Machine-learning estimates, not calculations

We ran ML-estimated r2SCAN+rVV10 on a CrO$_{2}$(101)/LiPb(01$\bar{1}$2) junction and found that its W$_{sep}$ is 2.03 J/m^2. When a MnAs(10$\bar{1}$0)/SnO$_{2}$(110) junction is calculated with ML-estimated r2SCAN+rVV10 (remark: this method failed a lab check: work of separation), the W$_{sep}$ is 1.19 J/m^2.